Machine-learning estimates, not calculations

| crystal | symmetry | case | theory | result |
|---|---|---|---|---|
| HfO2 | Pca21 | interstitial Li next to interstitial O | estimated HSE06 | binding energy (positive if they attract) (Li_i(+1) + O_i(+1) → Li_i–O_i(+2)) -0.02 eV |
| 4H-CSi | - | nearest-neighbor Sb$_{\mathrm{Si}}$–H$_{\mathrm{i}}$ pair | ML-estimated HSE06 | binding energy (positive if they attract) (Sb_Si(+1) + H_i(+1) → Sb_Si–H_i(+2)) -0.39 eV |